Surrogate-model predictions for materials that may not exist (not simulated directly).

| Compound | Symmetry | System | Method | Remark | Result |
|---|---|---|---|---|---|
| Mg₂Sn(111)/WN(101̄0) junction | - | - | ML-r²SCAN+rVV10 | this method failed a lab check | work of separation 1.0 J/m2 |
| TmMg(110)/InGaAs₂(001) [zincblende (100)] junction | - | - | ML-r²SCAN+rVV10 | this method failed a lab check | work of separation 2.2 J/m2 |
| ordered MgTe₀.₅Se₀.₅ | No. 156 | F at the Se position | ML-r²SCAN+rVV10 with HSE06 band edges | further charges may be stable | charge-state transition level (0/-) referenced to the VBM 2.3 eV |
| Nb₂CS₂/MoSSe monolayer (Se side down) | - | - | ML-r²SCAN+rVV10 with HSE06 band edges | this method failed a lab check | φ_Bn 1.7 eV |
| Y₂Ni₃Ag₅ | No. 36 | - | ML-DFT (r2SCAN) | - | bulk resistivity at room temperature 29 μΩ cm |
| solid solution of barium in aluminum at a temperature of 650 K | - | - | ML-DFT (r2SCAN) | - | free energy change per solute atom on segregation from the bulk to grain boundaries -2.2 eV |
| LaAlGe₃ (112̄0) surface | No. 160 | - | an ML model of the study of adsorption in HSE06+D4 (starting from r²SCAN+rVV10's structures) | - | E_ads of CO (HSE06+D4) -0.8 eV |
| PtTl on an amorphous Al₂O₃ substrate | - | - | ML-DFT (r2SCAN) | a learned potential made the glass; this method failed a lab check | effective work function 4.1 eV |
| amorphous In53Ge28W13Al6 oxide | - | - | ML-DFT (r2SCAN) | a learned potential made the glass | static relative permittivity 13 |
| solid solution of nitrogen in platinum at a temperature of 600 K | - | - | ML-DFT (r2SCAN) | - | free energy change per solute atom on segregation from the bulk to grain boundaries -0.4 eV |
| Zr₂GeMo₂C (101̄2) surface | No. 187 | - | ML-DFT (r2SCAN) | - | specific surface energy 2.1 J/m2 |
| Sr₆Ca₅Mg | No. 71 | - | ML-DFT (r2SCAN) | - | modulus of elasticity in shear 8 GPa |